Machine-learning estimates, not calculations

compound & method & remark & result \\
\hline
P6$_{3}$mc BeO(11$\bar{2}$0) with a Fm$\bar{3}$m PbS(110) overlayer & ML-estimated r2SCAN+rVV10 & - & interface separation energy 0.38 J/m^2 \\
P$\bar{3}$m1 HfS$_{2}$(0001) with a P4$_{2}$/mnm CrO$_{2}$(100) overlayer & ML-estimated r2SCAN+rVV10 & this method failed a lab check: work of separation & interface separation energy 0.4 J/m^2 \\
Pbca HfO$_{2}$(010) with a F$\bar{4}$3m GaP(110) overlayer & ML-estimated r2SCAN+rVV10 & - & interface separation energy 1.43 J/m^2 \\
I4/mcm Ir$_{3}$Si(101) with an Im$\bar{3}$m Na(110) overlayer & ML-estimated r2SCAN+rVV10 & - & interface separation energy 1.81 J/m^2 \\
Im$\bar{3}$m Mo(110) with a P4/mbm Hf$_{3}$Si$_{2}$(110) overlayer & ML-estimated r2SCAN+rVV10 & - & interface separation energy 5.04 J/m^2 \\
Fddd RuAl$_{2}$(111) with a Pm$\bar{3}$m LaAlO$_{3}$(110) overlayer & ML-estimated r2SCAN+rVV10 & - & interface separation energy 1.43 J/m^2 \\
Ca(001) on CoSi2(110) (fluorite structure) & ML-estimated r2SCAN+rVV10 & this method has passed no lab check, and failed one on pairs that react & work of interfacial separation per unit area 2.31 J/m^2 \\
P-6m2 MoC(10-10) on P21/c HfO2(111) & ML-estimated r2SCAN+rVV10 & this method failed a lab check: work of separation & interface separation energy 1.05 J/m^2 \\
Fm-3m TbAs(100) on P63/mmc InGaO3(0001) & ML-estimated r2SCAN+rVV10 & this method failed a lab check: work of separation & interface separation energy 1.21 J/m^2 \\
P6$_{3}$/mmc MoSe$_{2}$(0001) with a Pm$\bar{3}$m ZrIr$_{3}$(100) overlayer & ML-estimated r2SCAN+rVV10 & this method failed a lab check: work of separation & interface separation energy 1.81 J/m^2 \\
P4/mmm MnPt(110) on Pm-3n Mo3Si(110) & ML-estimated r2SCAN+rVV10 & - & interface separation energy 4.14 J/m^2 \\
Fd$\bar{3}$m Ge(100) with a R$\bar{3}$m KErS$_{2}$(0001) overlayer & ML-estimated r2SCAN+rVV10 & - & interface separation energy 0.35 J/m^2 \\